Machine-learning estimates, not calculations

4H-silicon carbide, (Cuᵢ–Oᵢ) defect complex
functional: ML-HSE06
binding energy (positive if they attract) (Cu_i(+1) + O_i(0) → Cu_i–O_i(+1)): 0.85 eV